Output of a DFT surrogate for possibly hypothetical materials (not first-principles results):

| formula | theory | predicted bandgap energy [eV] |
|---|---|---|
| spinel GeSi₂N₄ | ML-PBEsol | 3.2 |